formula; symmetry; case; functional; remark; result
Cu5CrB2; I4/mcm; -; ML-r2SCAN; -; plasma energy in r2SCAN 3.21 eV
non-crystalline 99SiO2-1Ta2O5 (mol%); -; -; an ML model of a learned potential; -; density 2.28 g/cm³
LiEuSnTaO6; P42/mmc; (114) surface; ML-r2SCAN; -; surface energy 1.03 J/m2
AlAsSb (Sb content 18.75%)–InAlP (In content 75%) heterointerface on GaAs(001); -; -; ML-HSE06 + SOC; this method failed a lab check; electron barrier from the first layer into the second 0.11 eV
Sn(100) on Pt2Si(101) (ThH2 structure); -; -; ML-r²SCAN+rVV10; this method failed a lab check; work of separation 1.93 J/m²
Ho3CrFeGe2B7; Fdd2; -; ML-r2SCAN; -; shear modulus 125 GPa
Ir (iridium); Fm-3m; copper dissolved at low concentration; ML-r2SCAN; -; heat of solution from its element 0.48 eV
RbKLiAlF6; R-3m; -; ML-r2SCAN; -; hole mass 10.3 m_e
K3Li3V2Se4O4; C2/c; -; ML-r2SCAN; -; electron effective mass 4.7 m_e
ordered In0.5Ga0.5As; P-4m2; paired Ga-on-In and In-on-Ga antisites, charge: 0; ML-r²SCAN+rVV10; -; energy to exchange two nearby atoms -0.10 eV
I-42d CuAlS2(110) on P21/c La2SiO5(100); -; -; ML-r²SCAN+rVV10; this method failed a lab check; work of separation 1.11 J/m²
KTaO3–LaScO3 heterointerface on LaInO3(001); -; -; an ML model of a dielectric-dependent hybrid + SOC; this method failed a lab check; electron barrier from the first layer into the second 2.46 eV
CdMgTe (Cd content 62.5%)–InAlSb (In content 93.75%) heterointerface on CdS(001); -; -; ML-HSE06 + SOC; this method failed a lab check; electron barrier from the first layer into the second -0.39 eV
NaMo2S4; P-1; -; ML-r2SCAN; -; estimated band gap 0.91 eV
TiSb2(110)/ScAl3(111) junction; -; -; ML-r²SCAN+rVV10; this method failed a lab check; work of separation 1.96 J/m²
amorphous Ge16Sb13Se58S13; -; -; an ML model of a learned potential; -; density 4.17 g/cm³